Surrogate-model predictions

| Formula | Space group | System | Method | Binding energy (positive if they attract) (Ta_La(+2) + F_i(-1) → Ta_La–F_i(+1)) [eV] |
|---|---|---|---|---|
| hexagonal lanthanum(III) oxide | No. 164 | Ta-F pair ($\mathrm{Ta_{La}}$–$\mathrm{F_{i}}$) | ML-HSE | 0.62 |